Estimates, from a fitted model

For each compound: ML-estimated energy of formation [eV atom⁻¹]; ML-estimated volume per atom [Å³ per atom]; ML-estimated room-temperature thermal conductivity [W/(m K)]
Sr10Mn3Ga4S22 = -1.7 23.4 1.15
FeCr2 = 0.06 11.80 11.6
LuPd2 = -0.9 17.68 24.8
Hf2C3W = -0.79 11.61 19.8
ZrRu5 = -0.15 14.97 21.4
K6MgGe3NiO11 = -2.1 16.13 1.54
IrPO4 = -1.7 11.56 14.5
Cr3Ni = 0.04 11.73 8.7
CuI2 = -0.23 32.1 1.48
ZrCu4 = -0.14 13.62 23.7
GaSeI = -0.71 31.9 1.76
HfTi2O6 = -3.4 11.03 3.40
potassium hexafluorostannate(IV) = -3.0 15.23 2.62
RbInTe2 = -0.8 36.9 0.94
nickel(II) hydride = 0.01 5.85 40.3
KBi (P63/mmc) = -0.43 38.9 9.4
MoH3N3 = -0.14 10.70 4.05
Ho2Si3N6 = -1.6 12.02 7.0
Ag6As4Se9 (P1) = -0.14 23.2 0.296
Al5Pd = -0.37 16.49 40.8
In3O4 = -1.9 13.14 14.5
GdGeNi (P-62m) = -0.79 18.07 10.0
Mn2SnAu = -0.17 17.33 15.1
YbGa3 = -0.47 19.13 29.9